Learned estimates of DFT results (not first-principles results)

compound	method	unrelaxed work of separation [J/m²]
NiAl (110)/Sb2Te3 monolayer contact	ML-r²SCAN+rVV10	1.02
TiN (110)/α-In2Se3 monolayer (tetrahedral In down) contact	ML-r²SCAN+rVV10	2.77
Ni (100)/h-BN monolayer contact	ML-r²SCAN+rVV10	0.83
Rh (111)/PbI2 monolayer contact	ML-r²SCAN+rVV10	0.70